# Output of a DFT surrogate for materials that may not exist (not first-principles results)

Task: estimate the ML-DFT-r2SCAN result for the (11-20) surface of Ga(VO3)3 (space group P63) (from the bulk band edges).
Answer: ionisation energy 9.61 eV

Task: estimate the ML-DFT-r2SCAN result for Zn2MnRh3 (space group #166).
Answer: B_0 177 GPa